Machine-learning estimates, not calculations

[estimated r²SCAN+rVV10] film of HoMg (100) on LaOBr (001) (remark: this method failed a lab check: work of separation): ideal work of separation = 0.61 J m⁻²